A fitted model's guesses for real and hypothetical materials

Calculations on Re3B on a gallium arsenide (100) substrate with ML-r2SCAN with HSE06 band edges (remark: this method failed a lab check) yield an electron injection barrier of 0.67 eV.
With ML-r2SCAN with HSE06 band edges, we obtain for MoN on N-terminated diamond(001) (remark: this method failed a lab check) an electron injection barrier of 3.43 eV.
Calculations on Sc5Sn3 on an InGaAs2(001) substrate with ML-r2SCAN with HSE06 band edges (remark: this method failed a lab check) yield an electron injection barrier of -0.26 eV.
Calculations on ZrCu5 on a silicon(110) substrate with ML-r2SCAN with HSE06 band edges (remark: this method failed a lab check) yield an electron injection barrier of 0.37 eV.
With ML-r2SCAN with HSE06 band edges, we obtain for VP4 on AlGaN2(10-10) (remark: this method failed a lab check) an electron injection barrier of 1.42 eV.
With ML-r2SCAN with HSE06 band edges, we obtain for Mo on AlGaN2(0001) (remark: this method failed a lab check) an electron injection barrier of 1.60 eV.
Calculations on TiIr on an In2AsP(001) substrate with ML-r2SCAN with HSE06 band edges (remark: this method failed a lab check) yield an electron injection barrier of -0.12 eV.
With ML-r2SCAN with HSE06 band edges, we obtain for Nb3In on a silicon(111) substrate, with interfacial In (remark: this method failed a lab check) an electron injection barrier of 0.40 eV.
Calculations on iridium ditelluride on an AlGaN2(0001) substrate with ML-r2SCAN with HSE06 band edges (remark: this method failed a lab check) yield an electron injection barrier of 1.26 eV.
With ML-r2SCAN with HSE06 band edges, we obtain for HfRh3 on a Ga2AsP(001) substrate (remark: this method failed a lab check) an electron injection barrier of 0.99 eV.
With ML-r2SCAN with HSE06 band edges, we obtain for titanium phosphide on a silicon(100) substrate (remark: this method failed a lab check) an electron injection barrier of 0.36 eV.
Calculations on ScIr2 on a silicon(100) substrate, with interfacial Sc with ML-r2SCAN with HSE06 band edges (remark: this method failed a lab check) yield an electron injection barrier of 0.46 eV.
With ML-r2SCAN with HSE06 band edges, we obtain for YPt3 on a gallium arsenide (110) substrate (remark: this method failed a lab check) an electron injection barrier of 0.68 eV.
Calculations on ZrPt3 on a zinc oxide (000-1) substrate with ML-r2SCAN with HSE06 band edges (remark: this method failed a lab check) yield an electron injection barrier of 0.50 eV.
Calculations on TaIr on a germanium(100) substrate with ML-r2SCAN with HSE06 band edges (remark: this method failed a lab check) yield an electron injection barrier of 0.53 eV.
With ML-r2SCAN with HSE06 band edges, we obtain for terbium on a zinc oxide (0001) substrate (remark: this method failed a lab check; 4f levels left out) an electron injection barrier of 0.09 eV.